Properties predicted by machine learning for materials that may not exist.

SrCaCdP$_2$ (P2$_1$), at 300 K | ML-r2SCAN+rVV10 | isotopically pure lattice thermal conductivity 2.3 W m⁻¹ K⁻¹